trigonal Ta6B5S6 (P31m, trigonal), (11-20) surface plane by ML-r²SCAN → r²SCAN adsorption energy of O -1.57 eV
Re3Ag (Pm-3n), (211) surface by an ML model of the study of adsorption in HSE06 (starting from r²SCAN+rVV10's structures) → O adsorption energy (HSE06) -1.41 eV
rhombohedral PdCoTe3 (R-3m, rhombohedral), (0001) surface plane by ML-r²SCAN → ΔE_ads(OH) at the r²SCAN level 1.03 eV
trigonal Al2BiS (P-3m1, trigonal), (0001) surface plane by ML-RPBE → oxygen adsorption energy calculated with the RPBE functional 0.70 eV
orthorhombic Sc2Sb2FeCo (Amm2, orthorhombic), (011) surface plane by an ML model of the study of adsorption in HSE06 (starting from r²SCAN's structures) → H adsorption energy (HSE06) -0.97 eV
DyNiSi2 (Cmcm), (100) surface by ML-RPBE → hydrogen adsorption energy calculated with the RPBE functional -0.38 eV
monoclinic Y3Ni3Ge (C2/m, monoclinic), (010) surface plane by an ML model of the study of adsorption in HSE06 (starting from r²SCAN's structures) → H adsorption energy (HSE06) -1.03 eV
Pd15Ni16 (Fm-3m), (110) surface by ML-r²SCAN → ΔE_ads(OH) at the r²SCAN level -0.51 eV
Li2TiS3 (Fddd), (111) surface by an ML model of the study of adsorption in HSE06+D4 (starting from r²SCAN+rVV10's structures) → energy of adsorption of CO from the D4-corrected HSE06 hybrid functional -0.58 eV
tetragonal Ti2Ga (I4/mmm, tetragonal), (001) surface plane by ML-RPBE → OH adsorption energy (RPBE) -1.57 eV
orthorhombic CuCdHfTe4 (Imma, orthorhombic), (011) surface plane by ML-r²SCAN → r²SCAN adsorption energy of F -0.82 eV
monoclinic Zn3SeS2 (Cc, monoclinic), (010) surface plane by an ML model of the study of adsorption in HSE06+D4 (starting from r²SCAN's structures) → energy of adsorption of CO from the D4-corrected HSE06 hybrid functional -0.41 eV
trigonal KCuCl2 (P3m1, trigonal), (0001) surface plane by an ML model of the study of adsorption in HSE06 (starting from r²SCAN's structures) → ΔE_ads(CO) at the HSE06 level -0.35 eV
tetragonal In2CuSn24Pd14Pt7Se24 (I-4m2, tetragonal), (310) surface plane by an ML model of the study of adsorption in HSE06+D4 (starting from r²SCAN's structures) → energy of adsorption of OH from the D4-corrected HSE06 hybrid functional -0.17 eV
rhombohedral Sc8PTe4S3 (R-3m, rhombohedral), (10-14) surface plane by ML-RPBE → OH adsorption energy (RPBE) -1.32 eV
trigonal Zr10GeN6 (P-31m, trigonal), (10-11) surface plane by an ML model of the study of adsorption in HSE06+D4 (starting from r²SCAN's structures) → energy of adsorption of OH from the D4-corrected HSE06 hybrid functional -2.73 eV
Np3Se4 (R-3m), (10-17) surface by ML-RPBE → CO adsorption energy (RPBE) -0.68 eV
Ni6InP2 (Pmma), (111) surface by an ML model of the study of adsorption in HSE06 (starting from r²SCAN's structures) → H adsorption energy (HSE06) -0.80 eV
hexagonal HoNiZn (P-62m, hexagonal), (0001) surface plane by ML-r²SCAN → ΔE_ads(H2O) at the r²SCAN level -0.91 eV
monoclinic Sc2SnO5 (P2_1/c, monoclinic), (010) surface plane by ML-RPBE → OH adsorption energy (RPBE) 1.19 eV
tetragonal Zr4MnSn (P4/mmm, tetragonal), (001) surface plane by ML-r²SCAN → r²SCAN adsorption energy of H -0.90 eV
orthorhombic BiNbS4 (Pnna, orthorhombic), (010) surface plane by ML-RPBE → CO adsorption energy (RPBE) -0.10 eV
Mg2MnSc3S8 (C2/m), (201) surface by an ML model of the study of adsorption in HSE06+D4 (starting from r²SCAN's structures) → O* adsorption energy ΔE_ads (hybrid DFT, HSE06+D4) 1.08 eV
orthorhombic GdV2CuC (Cmcm, orthorhombic), (112) surface plane by ML-r²SCAN → r²SCAN adsorption energy of H -1.17 eV
tetragonal BMg2O4 (I4_1/amd, tetragonal), (001) surface plane by ML-RPBE → CO adsorption energy (RPBE) -0.93 eV
cubic BCu7O12 (Im-3, cubic), (110) surface plane by ML-r²SCAN → r²SCAN adsorption energy of H -2.47 eV
tetragonal MgNiGeO4 (P4_122, tetragonal), (001) surface plane by ML-RPBE → nitrogen adsorption energy calculated with the RPBE functional 2.36 eV
tetragonal FeCrLuO6 (P4_2nm, tetragonal), (110) surface plane by ML-RPBE → chlorine adsorption energy calculated with the RPBE functional 0.49 eV
tetragonal MgCoAs (P4/nmm, tetragonal), (102) surface plane by ML-RPBE → OH adsorption energy (RPBE) -1.00 eV
orthorhombic Mg3Cu4P4 (Immm, orthorhombic), (001) surface plane by ML-RPBE → hydrogen adsorption energy calculated with the RPBE functional -0.03 eV
Ti3Mo4Ge4 (Immm), (114) surface by an ML model of the study of adsorption in HSE06+D4 (starting from r²SCAN's structures) → H* adsorption energy ΔE_ads (hybrid DFT, HSE06+D4) -1.29 eV
Cr3Fe (Pm-3n), (100) surface by ML-RPBE → OH adsorption energy (RPBE) -1.37 eV